ML-r2SCAN+rVV10 gives Sr2CdSe2S [R3c] a Young's modulus of 60 GPa.

ML-r2SCAN predicts that SrPt12Bi3 [P4/mmm] has a permittivity at 633 nm (ε1) of 9.7.